Machine-learning estimates, not calculations

Formula; Theory; Remark; Work of separation [J/m²]
P42/mnm MgF2(100) on F-43m SiC(100); surrogate r2SCAN+rVV10; -; 0.77
interface between Mg(0001) and W2C(111); surrogate r2SCAN+rVV10; this method has passed no lab check, and failed one on pairs that react; 2.48
Fm-3m ScSe(100) on P63/mmc Sr(0001); surrogate r2SCAN+rVV10; -; 0.98
interface between Y(0001) and polar orthorhombic hafnia-structured HfO2(100); surrogate r2SCAN+rVV10; this method failed a lab check: a work of adhesion's change between two substrates; 2.3
R-3m Sb(0001) on Fm-3m K2PtCl6(111); surrogate r2SCAN+rVV10; this method failed a lab check: work of separation; 0.27
Fm-3m DyH2(110) on Pm-3m YAg(110); surrogate r2SCAN+rVV10; -; 1.83
P4/mmm NbIr(100) on P63/mmc Dy(10-11); surrogate r2SCAN+rVV10; -; 3.99
cubic InTe(110) on top of hexagonal NbSe2(0001); surrogate r2SCAN+rVV10; -; 0.51
Pm-3m LaSn3(110) on R-3c GaF3(01-12); surrogate r2SCAN+rVV10; this method failed a lab check: work of separation; 1.06
interface between RuAl(110) and Sr-ended SrZrO3(010); surrogate r2SCAN+rVV10; this method failed a lab check: a work of adhesion's change between two substrates; 0.99
cubic ZrN(100) on top of cubic CdF2(110); surrogate r2SCAN+rVV10; this method failed a lab check: work of separation; 2.23
Pm-3m TiTc(111) on P42/nmc ZrO2(101); surrogate r2SCAN+rVV10; this method failed a lab check: work of separation; 2.13
Fm-3m BaF2(111) on I-42d CuBS2(103); surrogate r2SCAN+rVV10; -; 0.41
P63/mmc Mo2GaC(0001) on I4/mcm Hf2Ge(101); surrogate r2SCAN+rVV10; -; 4.39
cubic NdS(100) on top of cubic LaRu2(100); surrogate r2SCAN+rVV10; -; 1.98
tetragonal Nb3B2(110) on top of cubic Sr3BiN(110); surrogate r2SCAN+rVV10; this method failed a lab check: work of separation; 1.37